Machine-learning estimates, not calculations

estimated HSE run on monoclinic HfO2 (P2_1/c, no. 14), (Lu_{Hf} + Fe_{i}) complex finished: binding energy (positive if they attract) (Lu_Hf(-1) + Fe_i(+4) → Lu_Hf–Fe_i(+3)) = 1.22 eV
ML-HSE run on 3C-SiC (F-43m), Sc on Si's site next to interstitial N finished: binding energy (positive if they attract) (Sc_Si(0) + N_i(+2) → Sc_Si–N_i(+2)) = 1.49 eV